- Ca2Ti6N9O3 (space group F-43m): ML-DFT-r2SCAN permittivity at 633 nm (ε2) 2.1